Calculated results with some random noise added

1. monoclinic HfO2, defect pair of sulfur incorporated on the oxygen sublattice and tungsten incorporated on the hafnium sublattice: approximate hybrid DFT (HSE06) (remark: some electrons of S_O–W_Hf(-3) may be the host's own; some electrons of W_Hf(-3) may be the host's own; a level of S_O–W_Hf may be missing) E_bind ((S_O-W_Hf)′′′ from S_O^× + W_Hf′′′, positive means attraction) 1.1 eV